Estimates, from a fitted model

ML-estimated band gap [eV]:
Cu₁.₈₄₅Li₀.₂₀₅Mn₀.₉₈Sn₀.₉₉Se₄: 1.22
Bi₂EuFO₄: 2.36
Pb₀.₈Sr₀.₂S: 1.19
monoclinic Ag₂C₄N₄O₄Zn (No. 9): 3.97
K₃.₆Rb₀.₄BaGe₃O₉: 4.55
S₅Y₂Zn₂: 3.04
CuRbSe: 1.63
AgBr₂Cs₂F: 3.64